Surrogate-model predictions

According to surrogate HSE06, vacancy-assisted Mg on Si sites (with V_Si) carrying total charge -3 in SiC in P63mc (4H) has a migration energy of 3.67 eV.